Estimated by a model fitted to DFT

{"compound": "diiron boride (001) (I4/mcm) on top of bismuth iridate (100) (Fd-3m)", "method": "ML-estimated r²SCAN+rVV10", "ideal work of separation (W_sep) [J m-2]": 2.55}
{"compound": "Mo3Te4(01-12) (R-3) on top of rubidium hexachloroplumbate (110) (Fm-3m)", "method": "ML-estimated r²SCAN+rVV10", "remark": "this method failed a lab check: work of separation", "ideal work of separation (W_sep) [J m-2]": 0.67}